Predictions of a model fitted to DFT for known or invented materials (not simulated directly)

When the (001) surface of Cl2Mg2O5Ti2 in I4/mmm (from the bulk band edges) is calculated with ML-r²SCAN, the VBM depth below vacuum is 7.67 eV. We ran ML-HSE on the (14-50) surface of RaGe7P12 in R-3 (from the bulk band edges) and found that its VBM depth below vacuum is 5.21 eV. When the (0001) surface of Ca3GaO3Sb in P63/mmc (from the bulk band edges) is calculated with ML-HSE, the VBM depth below vacuum is 5.30 eV. When the (001) surface of Al2Ca2FeHO13Si3 in P21/m (from the bulk band edges) is calculated with ML-HSE, the VBM depth below vacuum is 7.88 eV. When the (10-14) surface of MnNi4O8 in R-3m (from the bulk band edges) is calculated with ML-HSE, the VBM depth below vacuum is 7.20 eV. When the (100) surface of HfS7O16 in C2/c (from the bulk band edges) is calculated with ML-r²SCAN, the VBM depth below vacuum is 7.36 eV. We ran ML-HSE on the (100) surface of K6Na2Au9S8I4Cl3 in C2/c (from the bulk band edges) and found that its VBM depth below vacuum is 5.47 eV. When the (101) surface of ordered Cs1.75K0.25Zn2O3 in Fmmm (from the bulk band edges) is calculated with ML-r²SCAN, the VBM depth below vacuum is 3.14 eV.